Neural-network predictions for real and hypothetical materials.

At the ML-r2SCAN level, CuIr2Ni3 (P6_3/mcm) shows a states at the Fermi level of 1.0 per eV per atom.
At the ML-r2SCAN level, Ru8Co4ScSr (P4/mmm) shows a cohesive energy of 5.2 eV/atom.
At the ML-r2SCAN level, Zr4Rh4Mg3 (Immm) shows a lowest plasma frequency of 2.5 eV.
At the ML-r2SCAN level, BeHgS2 (I-42d) shows a vibrational free energy (100 K) of 44 meV/atom.
At the ML-r2SCAN+rVV10 and r2SCAN level, ZnMn2N2H10 (C2) shows a largest longitudinal d of 9 pC/N.
According to ML-r2SCAN, a (10-1) slab of X1-Sm2SiO5 has a tensile surface stress averaged over directions of 1.7 N/m.
At the ML-r2SCAN level, Mo3FeY (Pnma) shows a transverse sound speed of 2.6 km/s.
According to ML-r2SCAN+U+rVV10 shifted to the HSE06 gap, RhK3Br6 (R-3c) has a Abbe number of 14.